crystal & space group & method & predicted band gap [eV] \\
\hline
AgO$_{5}$PRu & C2/m & ML-DFT-HSE06 & 1.79 \\
C$_{8}$H$_{15}$N$_{5}$O$_{8}$ & P$\bar{1}$ & ML-DFT-HSE06 & 4.28 \\